However they are worded, all statements below give machine-learned estimates of the named method's results, not calculations or measurements. Some random noise has been added.

This section concerns a complex of the Bi_As substitutional defect and interstitial Hf at nearest-neighbour separation in zinc-blende BAs (remark: all defects neutral), whose defect-defect binding energy in ML-estimated HSE06 is 0.33 eV.
The ML-estimated HSE06 result for the binding energy of a complex of one vanadium atom in an interstitial position and the Pd interstitial at nearest-neighbour separation in Y2O3 (Ia-3) (remark: all defects neutral) is 1.39 eV.
For a system consisting of the V_B defect in the first coordination shell of substitutional Cd on the B site in cubic BN, the ML-estimated HSE06 binding energy (energy released when two neutral defects form a neutral pair) is 2.49 eV.
Note on ZnO (P63mc) with one Na atom in an interstitial position sitting right next to a single P atom replacing Zn (remark: all defects neutral): pairwise binding energy with ML-estimated HSE06 is 1.45 eV.
The ML-estimated HSE06 data give the neutral complex binding energy for β-Si3N4 with a single Au interstitial sitting right next to substitutional P on the Si site as about 2.9 eV.
We report the ML-estimated HSE06 neutral complex binding energy for Nb on the Si sublattice directly beside interstitial Cr in ZrSiO4 as 0.6 eV.
The ML-estimated HSE06 data give the pair stabilization energy (energy saved by combining two neutral defects into a neutral complex) for Sb substituting for Mo in the first coordination shell of one In atom in place of a host Mo atom in monolayer MoS2 as 1.3 eV.
For a system consisting of a complex of a single Ag interstitial and As at a site normally held by O at nearest-neighbour separation in hafnon, HfSiO4, the ML-estimated HSE06 neutral complex binding energy is about 4.8 eV.
Based on ML-estimated HSE06, the defect-pair binding energy for Ge occupying one Ca site paired with a single S atom replacing F at nearest-neighbour distance in CaF2 (remark: all defects neutral) is estimated at 6.76 eV.
Q: What is the ML-estimated HSE06 pair binding energy (energy of the isolated neutral defects minus that of the neutral pair) for a defect pair in anatase TiO2 with Se substituting for O next to interstitial Au? A: 1.3 eV.
The entry for a complex of the S_i defect and the O_N substitutional defect at nearest-neighbour separation in Si3N4 records the ML-estimated HSE06 pair binding strength (energy by which the neutral pair lies below its separate neutral constituents) as 3.1 eV.
According to ML-estimated HSE06, the binding energy (cost of moving the two defects far apart, all species neutral) for a defect pair in monolayer MoTe2 with a vacant Te site next to substitutional Ti on the Te site equals about 0.5 eV.
The neutral-state binding energy for the H_i defect in the first coordination shell of the W interstitial in SrTiO3 (I4/mcm), according to ML-estimated HSE06, is 0.93 eV.
